Values estimated by a neural network for known or invented materials (not calculations):

At the ML-r2SCAN meta-GGA level, Sr2Y2Se5 (#12) shows an isotopically pure average lattice thermal conductivity at 300 K (r2SCAN, BTE) of 3.8 W/(m·K).
According to ML-r2SCAN+rVV10 with HSE06 band edges, P-43m Cu3NbSe4(110) on I4/mmm Bi2O2Se(101) has a valence band offset Ev(Cu3NbSe4) − Ev(Bi2O2Se) of 0.35 eV.
At the ML-HSE06 hybrid DFT level, the (130) MnHfTa2O8 surface (#65) (from the bulk band edges) shows an ionization energy of 6.74 eV.
At the ML-HSE06 with spin–orbit coupling level, In0.1875Ga0.8125As0.75Sb0.25/GaAs0.75Sb0.25 on In0.125Ga0.875As(001) (remark: this method failed a lab check) shows a valence band offset Ev(In0.1875Ga0.8125As0.75Sb0.25) − Ev(GaAs0.75Sb0.25) of 0.08 eV.